{"compound": "As (arsenic)", "space_group": "R-3m, No. 166", "system": "Ge as a dilute alloying solute", "method": "ML-r²SCAN+rVV10", "solution enthalpy referenced to the pure solute element [eV]": 0.17}